Surrogate-model predictions

formula	method	remark	interface separation energy [J/m²]
Rh2P(100) (Fm-3m)/Ta2C(01-11) (P-3m1) junction	estimated r²SCAN+rVV10	-	5.2
Ru2B3(10-12) (P63/mmc)/TaRu(110) (P4/mmm) junction	estimated r²SCAN+rVV10	-	4.9
Mo2C(111) (Pbcn)/SiTe2(01-11) (P-3m1) junction	estimated r²SCAN+rVV10	-	3
Ta3Al2C(110) (P4132)/RuIn3(101) (P42/mnm) junction	estimated r²SCAN+rVV10	this method failed a lab check: work of separation	3.2
P63/mmc La(0001) on I41/amd CaCrO4(100)	estimated r²SCAN+rVV10	this method failed a lab check: work of separation	2.6
P-43m Cu3TaS4(110) on F-43m GaSb(110)	estimated r²SCAN+rVV10	-	0.6
TaSb2(20-1) (C2/m)/Ti3Al(10-10) (P63/mmc) junction	estimated r²SCAN+rVV10	-	3
Nb4AlC3(0001) (P63/mmc)/SrF2(111) (Fm-3m) junction	estimated r²SCAN+rVV10	this method failed a lab check: work of separation	0.5